Crystal & Space group & System & Theory & Remark & Result \\
\hline
La$_2$CoPdN & P4/mmm, no. 123 & - & ML-r2SCAN & - & heat of formation -0.85 eV/atom \\
Ra$_5$(AsO$_4$)$_3$Br & P6$_3$/m, no. 176 & - & ML-r2SCAN & without LO-TO splitting & highest-frequency Γ mode without LO–TO splitting 851 1/cm \\
CdIn$_3$AsSe$_4$ & R3m, no. 160 & - & ML-r²SCAN+rVV10 & - & shear modulus G 15.8 GPa \\
Sm3Zn4Sn4 & Immm & (011) surface & ML-r2SCAN & - & WF 3.78 eV \\
WAlO(010) slab & Cmcm, no. 63 & - & ML-r2SCAN & - & S adsorption energy (r2SCAN) -0.96 eV \\
RbLiHfS$_3$ & P$\bar{1}$, no. 2 & sulfur vacancy hopping, ion charge: -2, path: the easiest & ML-r²SCAN+rVV10 on a learned potential's paths & - & migration barrier 1.11 eV \\
orthorhombic YBaO2Cl & Cmcm & evaluated at temperature T = 300 K & ML-r2SCAN & - & monoisotopic lattice thermal conductivity 4.3 W/(m K) \\
SrLaCuS$_3$ & Cmcm, no. 63 & - & ML-r2SCAN & - & static dielectric constant ε$_0$ 14.8 \\
amorphous Fe63Si30Hf7 oxide & - & - & ML-r2SCAN & a learned potential made the glass & zero-frequency dielectric constant 10.1 \\
Li$_{0.74}$La$_{0.26}$O$_{0.304}$N$_{0.304}$ glass & - & - & ML-r²SCAN+rVV10 & a learned potential made the glass & Young's modulus E 63 GPa \\
Ge$_{17}$Sb$_8$Te$_{61}$Se$_{14}$ glass & - & - & ML-HSE06 & a learned potential made the glass & estimated bandgap energy with band tails omitted 1.36 eV \\
Ba3Al2Sb4 & C2/m & - & ML-r²SCAN+rVV10 & - & heat of formation -0.89 eV/atom \\